crystal, space group, method, result
La6PtTe2, "R-3m, no. 166", ML-r2SCAN+rVV10, Drude plasma frequency 2.1 eV
HfTi5Sb2, "P-4m2, no. 115", ML-DFT-r2SCAN, Drude plasma frequency 2.4 eV
MnMg5Al6, "Immm, no. 71", ML-DFT-r2SCAN, Drude plasma frequency 5.2 eV
Mg2PdGa6, C2/m, ML-DFT-r2SCAN, Drude plasma frequency 6.1 eV
Ba2Ag4MgIn3, "P-4m2, no. 115", ML-DFT-r2SCAN, Drude plasma frequency 4.1 eV
ScHf5Si4, P4/m, ML-DFT-r2SCAN, Drude plasma frequency 3.0 eV
Y3ThN3F2, "R3m, no. 160", ML-DFT-r2SCAN, Drude plasma frequency 3.5 eV
Cr2ScCN2, Amm2, ML-DFT-r2SCAN, r2SCAN plasma frequency 2.0 eV
CuAgIn, "I4mm, no. 107", ML-DFT-r2SCAN, Drude plasma frequency 8.2 eV
TaNi4Zn3, "P4/mmm, no. 123", ML-DFT-r2SCAN, Drude plasma frequency 4.7 eV
La2Ti4FePt3, "Pm, no. 6", ML-DFT-r2SCAN, Drude plasma frequency 2.2 eV
SrAlGa14CoRh6, "Cmmm, no. 65", ML-DFT-r2SCAN, r2SCAN plasma frequency 3.7 eV